Sc6SiSb2 (No. 107) by ML-r²SCAN => perceptual lightness L* 68.2